# Neural-network predictions for real and hypothetical materials (not simulated directly)

Formula	Symmetry	System	Method	Remark	Result
Hg$_{2}$MgTe$_{3}$	Imm2, no. 44	T/K = 300	ML-r2SCAN+rVV10	-	κ$_{lat}$ without phonon-isotope scattering 0.65 W m⁻¹ K⁻¹
GaS$_{2}$	P$\bar{3}$m1, no. 164	-	ML-r2SCAN+D4	-	bulk modulus B 41.1 GPa
indium oxide (In$_{2}$O$_{3}$)	Ia$\bar{3}$, no. 206	Cl replacing O	ML-HSE06 hybrid DFT	further charges may be stable	E(+/0) - E$_{VBM}$ 2.60 eV
Fe2AlB2	Cmmm	(010) surface	ML-r2SCAN meta-GGA	-	work function 4.18 eV
single-layer HfSe$_{2}$ in contact with Zn (10$\bar{1}$0)	-	-	ML-r2SCAN+rVV10	-	unrelaxed work of adhesion 0.43 J/m²
amorphous Zr49Al35Hf16 oxynitride with 11% N	-	-	ML-r2SCAN+rVV10	a learned potential made the glass	Young's modulus (Y) 149 GPa
BaCa$_{3}$InN$_{5}$Sn	P$\bar{1}$, no. 2	-	ML-DD-r2SCANH with spin-orbit coupling	-	predicted band-gap energy 2.62 eV
Ba$_{3}$CdIn$_{8}$O$_{28}$Pr$_{8}$	P$\bar{1}$, no. 2	-	ML-r2SCAN meta-GGA	-	orientation-averaged linear expansion coefficient α(300 K) 9.3 ×10⁻⁶ K⁻¹
As$_{3}$Ca$_{2}$SbSn$_{2}$	P$\bar{3}$, no. 147	(0001)-oriented surface, from the bulk band edges	ML-HSE06 hybrid DFT	-	IP 4.42 eV
Ag$_{5}$Cl$_{12}$Mn$_{2}$	C2/m, no. 12	-	ML-HSE06 hybrid DFT	-	predicted band-gap energy 0.00 eV
Pd$_{2}$Ge/Si (111) interface, with B segregation	-	-	ML-r2SCAN meta-GGA	-	interface energy per unit area 0.61 J/m²
amorphous Hf46La44Bi7In3 oxide	-	-	ML-r2SCAN+rVV10	a learned potential made the glass	Young's modulus (Y) 99 GPa